Wherever a method is named below, the value is a machine-learned estimate of what it would give, not a calculation or measurement. Some random noise has been added.

In ML-estimated HSE06, the defect binding energy (pair and separate parts all uncharged, positive means bound) associated with the Mn interstitial and W substituting for Sn in adjacent positions in the rutile SnO2 lattice is 1.3 eV.
What does ML-estimated r2SCAN give for the segregation energy (best interface site versus semiconductor bulk, negative values favour pile-up) of TaNi2 on Si(111) with a single Al atom replacing Si at the interface (remark: an idealized interface)? about -1.8 eV.
The ML-estimated HSE06 number for the pair binding strength (energy by which the neutral pair lies below its separate neutral constituents) of the nearest-neighbour pair of C substituting for Ge and the Na_i defect in germanium is 0.2 eV.
At the ML-estimated HSE06 level, the pair dissociation energy (energy needed to split the neutral pair into isolated neutral defects) for Mo occupying one Al site as a nearest neighbour of the Al_i defect in LaAlO3 is 2.0 eV.
Turning to a complex of a substitutional Ga atom and the N_Si substitutional defect at nearest-neighbour separation in silicon, the ML-estimated HSE06 defect-pair binding energy (all species neutral, positive for attraction) amounts to 2.0 eV.
The table lists the ML-estimated HSE06 pair binding energy (energy of the isolated neutral defects minus that of the neutral pair) for Pt substituting for Si paired with an interstitial Sc atom at nearest-neighbour distance in orthorhombic Si2N2O as about 7.2 eV.
As for Li(110) on anti-CdI2-type Ta2C(0001) with 13.8 atoms/nm² of N between them (remark: this method has passed no lab check, and failed one on pairs that react), the interfacial work of separation (both surfaces relaxed, impurity retained by the one that binds it more strongly) with ML-estimated r2SCAN+rVV10 comes out at about 4.0 J/m2.
For reference, the ML-estimated r2SCAN relaxed adhesion energy (work per area to split the interface, minimized over which surface keeps the impurity) for Bi(0001) on zircon-type ZrSiO4(101) with a sheet density of 1.2e15 F atoms per cm² between them (remark: not checked against measurements) is about 1.5 J/m².
The ML-estimated HSE06 functional places the pairwise binding energy for the Fe_i defect adjacent to interstitial Ag in rutile SnO2 (remark: all defects neutral) at 0.2 eV.
ML-estimated HSE06 binding energy (neutral pair relative to its separate neutral parts, positive if bound) for the defect formed when an empty Zn lattice site captures interstitial Au in ZnS: 4.0 eV.
What does ML-estimated r2SCAN give for the interfacial work of separation of the Pt(111)/pseudobrookite-type Ta3N5(110) interface with B at 0.88 monolayer coverage (remark: not checked against measurements)? 1.8 J/m².
Going by ML-estimated HSE06, the pairwise binding energy for one Sn atom in place of a host Si atom with the Ni_i defect as its nearest neighbour in SiGe, ordered as zinc blende (the real alloy is random) (remark: all defects neutral) should be 0.4 eV.
In this work, the impurity-modified work of separation for a film of Co(0001) on HfO2(001) (tetragonal zirconia structure) with Mg at 0.67 monolayer coverage at the interface (remark: this method failed a lab check: a work of adhesion's change between two substrates) at the ML-estimated r2SCAN+rVV10 level is 0.9 J/m2.
